Rough figures, taken from calculations and perturbed at random.

Method: approximate DFT (r2SCAN); property: ΔE relative to the closest pair (lowest found, q = +1, d = 4.73 Å); structure: the vacancy-sodium pair (V_O–Na_Sr) in antiferrodistortive SrTiO3 (remark: sensitive to the host's soft mode; the perfect host can distort, which the reference lacks); value: about -0.01 eV.
Note that the approximate DFT (r2SCAN) ΔE relative to the closest pair (lowest found, q = +2, d = 3.68 Å) for the zirconium-fluorine pair (Zr_Sc–F_O) in cubic Sc2O3 (#206) is -0.17 eV.
Density functional theory with approximate DFT (r2SCAN) puts the ΔE relative to the closest pair (lowest found, q = -3, d = 4.49 Å) for the nitrogen-barium pair (N_O–Ba_Hf) in monoclinic HfO2 at -0.17 eV.
If you need the ΔE relative to the closest pair (lowest found, q = 0, d = 3.86 Å) for the magnesium-chlorine pair (Mg_Al–Cl_O) in alpha-Al2O3 (#167), approximate DFT (r2SCAN) gives about 0.15 eV.
Result for the hafnium-fluorine pair (Hf_In–F_O) in bixbyite In2O3 (#206), approximate DFT (r2SCAN) level, ΔE relative to the closest pair (lowest found, q = +2, d = 4.34 Å): about -0.1 eV.
Note that the approximate DFT (r2SCAN) ΔE relative to the closest pair (lowest found, q = 0, d = 4.36 Å) for N on O's site next to Ta on Hf's site in monoclinic HfO2 (P21/c) is about 0.36 eV.
In approximate DFT (r2SCAN), the ΔE relative to the closest pair (lowest found, q = 0, d = 4.9 Å) associated with the zinc-sulfur pair (Zn_In–S_P) in InP is 0.15 eV.
Using approximate DFT (r2SCAN), we find that the ΔE relative to the closest pair (lowest found, q = -1, d = 5.68 Å) for the tin-boron pair (Sn_Ge–B_Ge) in Ge is 0.23 eV.
Q: What is the approximate DFT (r2SCAN) ΔE relative to the closest pair (lowest found, q = +2, d = 3.62 Å) for the sulfur-germanium pair (S_C–Ge_Si) in 4H-SiC? A: -0.3 eV.
For the strontium-lanthanum pair (Sr_Hf–La_Hf) in monoclinic HfO2, the ΔE relative to the closest pair (lowest found, q = -3, d = 4.54 Å) expected from approximate DFT (r2SCAN) is -0.11 eV.
Note on the gallium-aluminum pair (Ga_Ge–Al_Ge) in Ge: ΔE relative to the closest pair (lowest found, q = -2, d = 4.01 Å) with approximate DFT (r2SCAN) is about -0.32 eV.
This section concerns the sulfur-aluminum pair (S_N–Al_Ga) in GaN, whose ΔE relative to the closest pair (lowest found, q = +1, d = 3.74 Å) in approximate DFT (r2SCAN) is about 0.14 eV.
Here the ΔE relative to the closest pair (lowest found, q = 0, d = 3.85 Å) for the nitrogen-gallium pair (N_O–Ga_Zn) in InGaZnO4 (#10, chemically ordered alloy) is given by approximate DFT (r2SCAN) as 0.8 eV.
